According to ML-DFT-r2SCAN, tetragonal La₁₄Y₇TaAl₂₈Ag₂₁ (P4̄m2) has an absorption cross section per particle volume (C_abs/V) for a small sphere immersed in water, 400 to 700 nm of 18.1 μm²/μm³.